Estimates for ideal, clean interfaces

compound, method, remark, work of separation [J/m²]
TaN(100) (Fm-3m) on ZrB2(10-11) (P6/mmm), surrogate r²SCAN+rVV10, -, 3.1
Ni3Ge(111) (Pm-3m) on MoSi2(101) (I4/mmm), surrogate r²SCAN+rVV10, -, 3.9
Cu3NbS4(110) (P-43m) on LaAlO3(110) (Pm-3m), surrogate r²SCAN+rVV10, -, 1.1
C(0001) (P63/mmc) on TeO3(11-20) (R-3c), surrogate r²SCAN+rVV10, this method failed a lab check: work of separation, 0.5
Ba4As2O(110) (I4/mmm) on GeO2(100) (P42/mnm), surrogate r²SCAN+rVV10, -, 0.8
PtTe2(0001) (P-3m1) on YAg(100) (Pm-3m), surrogate r²SCAN+rVV10, -, 2.3
CdTe(100) (F-43m) on RbCaF3(100) (Pm-3m), surrogate r²SCAN+rVV10, -, 0.5
Fm-3m ScSe(100) on Pnnm Pd2B(010), surrogate r²SCAN+rVV10, -, 1.9
CuAlTe2(110) (I-42d) on GaSb(110) (F-43m), surrogate r²SCAN+rVV10, -, 1.1
RuAl(110) coating on 4H-type SiC(11−20), surrogate r²SCAN+rVV10, this method failed its lab check, 3.6
Cu(100) (Fm-3m) on Li(111) (Im-3m), surrogate r²SCAN+rVV10, -, 2
Sr(001) coating on NaTaO3(010), surrogate r²SCAN+rVV10, this method failed a lab check: a work of adhesion's change between two substrates, 1